amorphous (HfO2)0.458(SiO2)0.337(Ga2O3)0.102(B2O3)0.102 by ML-r2SCAN with HSE06's shift (remark: a learned potential made the glass; this method failed a lab check) → predicted Tauc gap 5.81 eV